Output of a DFT surrogate for materials that may not exist (not first-principles results):

Task: estimate the ML-r2SCAN and HSE06 result for BaLa2S5Zn in I4/mcm.
Answer: electronic permittivity 6.02

Task: estimate the ML-r2SCAN meta-GGA result for Cu5Ga2Li3S4Te3 in P-1.
Answer: electronic permittivity by r2SCAN 8.1

Q: What does ML-r2SCAN meta-GGA give for AsCrGaO12V3 in R3c?
A: The electronic permittivity by r2SCAN is 5.23.

Q: What does ML-HSE06 hybrid DFT give for MnN4Sr4 in Pnma?
A: The electronic permittivity is 5.64.

Q: What does ML-r2SCAN+U and HSE06 give for MoNa2O7P2 in P-1?
A: The electronic permittivity is 2.78.

Q: What does ML-r2SCAN meta-GGA give for DyKO4Si in Pnma?
A: The electronic permittivity by r2SCAN is 2.95.

Q: What does ML-HSE06 hybrid DFT give for CaCl5In3S3 in P-3m1?
A: The electronic permittivity is 3.65.

Q: What does ML-r2SCAN and r2SCAN+rVV10 give for holmium(III) sulfide in Fddd?
A: The electronic permittivity is 5.56.

Q: What does ML-r2SCAN meta-GGA give for AgZnAlO3 in R3m?
A: The electronic permittivity is 4.76.

Q: What does ML-HSE06 hybrid DFT give for potassium triborate in P212121?
A: The electronic permittivity is 2.29.

Q: What does ML-HSE06 hybrid DFT give for CeO8UY2 in P-1?
A: The electronic permittivity is 4.79.

Q: What does ML-HSE06 hybrid DFT give for Mn11O16Zn in C222?
A: The electronic permittivity is 4.69.

Task: estimate the ML-HSE06 hybrid DFT result for CsN3O11W in C2.
Answer: electronic permittivity 2.40

Task: estimate the ML-PBEsol+U result for Ba3NNb5O14 in P2.
Answer: electronic permittivity 5.54

Task: estimate the ML-HSE06 hybrid DFT result for LiSbTe2 in P-3m1.
Answer: electronic permittivity 16.7

Task: estimate the ML-r2SCAN0 result for AlNd3O6 in Cmc21.
Answer: electronic permittivity 3.47